All results below come from a machine-learned surrogate that estimates what the named method would give; none is a calculation or measurement. Some random noise has been added.

The pair binding energy (neutral charge states, negative if unbound) that estimated HSE06 assigns to the Hf-on-Si substitution next to the Mn_i defect in SiGe, ordered as zinc blende (the real alloy is random) is 1.6 eV.
In estimated HSE06, the pairing energy (isolated neutral defects minus neutral pair, positive if bound) associated with the first-neighbour pair formed by a single Fe interstitial and an interstitial S atom in germanium is 1.30 eV.
For Ca on the Ge sublattice directly beside the Ca_Ge substitutional defect in germanium, the estimated HSE06 binding energy (separated minus paired, all defects neutral) is 2.4 eV.
The entry for vanadium substituting for Si paired with the Ca-on-Si substitution at nearest-neighbour distance in silicon records the estimated HSE06 pair binding energy (neutral charge states, negative if unbound) as about 3.1 eV.
The estimated HSE06 pair stabilization energy (energy saved by combining two neutral defects into a neutral complex) for an extra N atom between lattice sites with the C_i defect as its nearest neighbour in silicon is 2.75 eV.
If you need the interstitial trapping energy (energy before capture minus energy after, neutral charge states throughout) for a single Co interstitial attached to a complex of one vacancy and two Zn on adjoining lattice sites in germanium, estimated HSE06 gives about 1.83 eV.
The entry for substitutional Sn and the H-on-Ge substitution side by side in Ge (Fd-3m) records the estimated HSE06 neutral complex binding energy as about 0.56 eV.
For the Ta interstitial paired with a single Ba atom replacing Si at nearest-neighbour distance in SiGe, ordered as zinc blende (the real alloy is random), estimated HSE06 gives the defect-pair binding energy (all species neutral, positive for attraction) as 2.31 eV.
Density functional theory with estimated HSE06 puts the sequential binding energy (energy with which the preformed neutral cluster holds one further neutral interstitial) for a vacancy whose nearest neighbours include two Se in Ge after capturing the Fe interstitial at 3.1 eV.
The pair binding energy (neutral charge states, negative if unbound) for the Ga_Ge substitutional defect and an interstitial Li atom in adjacent positions in the Ge lattice, according to estimated HSE06, is about 1.3 eV.
If you need the neutral complex binding energy for the Zn_i defect with Zn at a site normally held by Ge as its nearest neighbour in SiGe, estimated HSE06 gives 1.80 eV.
The entry for Ge (Fd-3m) containing one Ni atom in an interstitial position attached to a cluster of one Mg substituted next to a vacancy (remark: all defects neutral) records the estimated HSE06 incremental interstitial binding energy as 2.21 eV.
Property: total vacancy-dopant binding energy; system: a monovacancy with one Te and three In substituted in its first shell in silicon (remark: all defects neutral); estimated HSE06 value: 7.8 eV.
